| formula | space group | case | theory | remark | result |
|---|---|---|---|---|---|
| MgSnSb₂ | No. 122 | substitutional Hf on the Sn site (Hf_Sn) | ML-r2SCAN+rVV10 with HSE06 band edges | further charges may be stable | acceptor ionization energy (1−/0) 1.07 eV |
| single-layer GaSe on a NbS₂ electrode | - | - | ML-r2SCAN+rVV10 | - | unrelaxed W_sep 0.27 J/m^2 |
| Tl3V7B2Pt3O26 | C2/c | - | ML-r2SCAN+U | - | effective mass of electrons 6.5 m_e |
| K₂Mo₂O₇ (potassium dimolybdate) | No. 2 | (001) slab, from the bulk band edges | ML-HSE06 | - | E_vac − E_VBM 7.69 eV |